Machine-learning estimates, not calculations

surrogate r²SCAN+rVV10 predicts that P63/mmc Hf(10-11) on I4/mmm Ba4As2O(110) (remark: this method failed a lab check: work of separation) has a W_sep of 1.15 J m-2.
surrogate r²SCAN+rVV10 gives orthorhombic Y₄C₅(010) on a bct In(110) substrate a W_sep of 1.7 J m-2.
surrogate r²SCAN+rVV10 gives Pm-3m HoHg(110) on I41md NbP(101) a W_sep of 2.84 J m-2.
surrogate r²SCAN+rVV10 gives Fd-3m HfMo2(111) on Pm-3m TiIr3(100) a W_sep of 6.25 J m-2.
surrogate r²SCAN+rVV10 gives Cu3Au-type VIr₃(111) on a monoclinic TaTe₂(201̄) substrate a W_sep of 1.62 J m-2.
surrogate r²SCAN+rVV10 predicts that face-centered cubic Rh(111) on a β-Ta₂N(112̄1̄) substrate has a W_sep of 5.21 J m-2.
surrogate r²SCAN+rVV10 gives orthorhombic ScSi(010) on a monoclinic Sc₂Si₂O₇(110) substrate (remark: this method failed a lab check: work of separation) a W_sep of 1.16 J m-2.
surrogate r²SCAN+rVV10 predicts that hexagonal Tm(101̄0) on an orthorhombic Pt₂Ge₃(001) substrate has a W_sep of 3.77 J m-2.
surrogate r²SCAN+rVV10 gives orthorhombic TiSi(001) on a Pu2C3-type Y₂C₃(110) substrate a W_sep of 2.66 J m-2.
surrogate r²SCAN+rVV10 predicts that hexagonal Tc(0001) on a cubic NaBr(100) substrate (remark: this method failed a lab check: work of separation) has a W_sep of 0.61 J m-2.
surrogate r²SCAN+rVV10 predicts that hexagonal Tc(101̄1) on a 3C-Ag(111) substrate has a W_sep of 3.13 J m-2.
surrogate r²SCAN+rVV10 predicts that tetragonal TmOI(001) on a tetragonal WO₃(001) substrate has a W_sep of 0.2 J m-2.
surrogate r²SCAN+rVV10 predicts that α-Ti₃SiC₂(0001) on a cubic BP(111)A substrate (remark: this method failed a lab check: work of separation) has a W_sep of 4.78 J m-2.
surrogate r²SCAN+rVV10 predicts that Im-3m Li(110) on I4/mmm Ba2ZrS4(110) (remark: this method failed a lab check: work of separation) has a W_sep of 1.07 J m-2.
surrogate r²SCAN+rVV10 gives rhombohedral CuGaO₂(112̄0) on a scheelite-type CaWO₄(112) substrate a W_sep of 0.98 J m-2.
surrogate r²SCAN+rVV10 gives rhombohedral PdCoO₂(011̄2) on a tetragonal WSi₂(101) substrate a W_sep of 2.52 J m-2.
surrogate r²SCAN+rVV10 predicts that orthorhombic Hf₃AlN(010) on a tetragonal NbRu(111) substrate has a W_sep of 4.56 J m-2.
surrogate r²SCAN+rVV10 gives bct In(110) on an orthorhombic PtSi(101) substrate a W_sep of 1.9 J m-2.
surrogate r²SCAN+rVV10 predicts that hexagonal close-packed Os(101̄0) on a trigonal Ti₂O(011̄1) substrate has a W_sep of 5.08 J m-2.
surrogate r²SCAN+rVV10 predicts that Pd(001) deposited on SiC(101̄0) (4H type) (remark: this method failed its lab check) has a W_sep of 3.53 J m-2.
surrogate r²SCAN+rVV10 predicts that cubic Ir(111) on a tetragonal NbPd₃(101) substrate has a W_sep of 5.5 J m-2.
surrogate r²SCAN+rVV10 predicts that orthorhombic TiGe₂(010) on a tetragonal Cs₂HgO₂(101) substrate (remark: this method failed a lab check: work of separation) has a W_sep of 0.36 J m-2.
surrogate r²SCAN+rVV10 predicts that hexagonal Pm(0001) on a cubic SrCl₂(111) substrate (remark: this method failed a lab check: work of separation) has a W_sep of 0.54 J m-2.
surrogate r²SCAN+rVV10 gives hexagonal MoP(101̄0) on a trigonal PtSe₂(0001) substrate a W_sep of 0.63 J m-2.
surrogate r²SCAN+rVV10 gives CrB-type TaB(010) on a tetragonal MnF₂(110) substrate (remark: this method failed a lab check: work of separation) a W_sep of 2.2 J m-2.
surrogate r²SCAN+rVV10 predicts that P3121 GeO2(01-11) on Fm-3m BaS(100) has a W_sep of 1.31 J m-2.
surrogate r²SCAN+rVV10 gives Ru(0001) deposited on C40-structured VSi₂(0001) (remark: this method has passed no lab check, and failed one on pairs that react) a W_sep of 5.35 J m-2.
surrogate r²SCAN+rVV10 predicts that F-43m CdTe(111)B on Cmce KO(111) has a W_sep of 0.65 J m-2.
surrogate r²SCAN+rVV10 predicts that hexagonal Mg(0001) on a monoclinic CoGe(001) substrate has a W_sep of 2.45 J m-2.
surrogate r²SCAN+rVV10 gives A15 Nb₃Te(100) on a monoclinic YTaO₄(001) substrate (remark: this method failed a lab check: work of separation) a W_sep of 1.68 J m-2.
surrogate r²SCAN+rVV10 gives tetragonal Pt₂Si(100) on a tetragonal ZnGa₂Te₄(100) substrate (remark: this method failed a lab check: work of separation) a W_sep of 1.16 J m-2.
surrogate r²SCAN+rVV10 predicts that cubic Ir(100) on a B35 CoSn(202̄1) substrate has a W_sep of 4.16 J m-2.